Surrogate-model predictions

* K2PtS2(011) (Immm) on a gallium arsenide (100) (F-43m) substrate: ML-predicted r²SCAN+rVV10 work of separation 0.66 J/m²
* Ima2 Sr2In2O5(100) on Fm-3m LiI(100): ML-predicted r²SCAN+rVV10 work of separation 0.74 J/m²
* zirconium disilicide (010) (Cmcm) on a CaZnF4(101) (I41/a) substrate: ML-predicted r²SCAN+rVV10 (remark: this method failed a lab check: work of separation) work of separation 1.82 J/m²
* Mn2Au(001) (I4/mmm) on a zirconium diboride (0001) (P6/mmm) substrate: ML-predicted r²SCAN+rVV10 work of separation 4.74 J/m²
* I4/mcm CoSn2(101) on I4/mmm TiGa3(101): ML-predicted r²SCAN+rVV10 work of separation 2.04 J/m²
* P213 RhSi(110) on P42/mnm MnF2(100): ML-predicted r²SCAN+rVV10 (remark: this method failed a lab check: work of separation) work of separation 0.78 J/m²
* gold(110) (Fm-3m) on a dysprosium dihydride (111) (Fm-3m) substrate: ML-predicted r²SCAN+rVV10 work of separation 2.41 J/m²
* I4/mcm Cr5B3(101) on Cmcm YGe3(010): ML-predicted r²SCAN+rVV10 work of separation 4.04 J/m²
* Ti2Se(100) (Pnnm) on a Ca3BiN(110) (Pm-3m) substrate: ML-predicted r²SCAN+rVV10 (remark: this method failed a lab check: work of separation) work of separation 1.1 J/m²
* nickel(100) (Fm-3m) on a Ba4Sb2O(001) (I4/mmm) substrate: ML-predicted r²SCAN+rVV10 (remark: this method failed a lab check: work of separation) work of separation 1.65 J/m²
* silver(110) (Fm-3m) on an antimony(0001) (R-3m) substrate: ML-predicted r²SCAN+rVV10 work of separation 1 J/m²
* thorium mononitride (100) (Fm-3m) on a Nb2B3(010) (Cmcm) substrate: ML-predicted r²SCAN+rVV10 work of separation 2.31 J/m²
* lithium bromide (110) (Fm-3m) on a Ca3AsN(100) (Pnma) substrate: ML-predicted r²SCAN+rVV10 work of separation 0.7 J/m²
* Zr5Ge3(0001) (P63/mcm) on a tantalum disilicide (0001) (P6422) substrate: ML-predicted r²SCAN+rVV10 work of separation 3.59 J/m²
* phosphorus pentoxide (100) (Pnma) on a RbLuS2(10-14) (R-3m) substrate: ML-predicted r²SCAN+rVV10 work of separation 0.38 J/m²
* P42/mnm GeO2(110) on R-3m SrCN2(01-12): ML-predicted r²SCAN+rVV10 work of separation 1.06 J/m²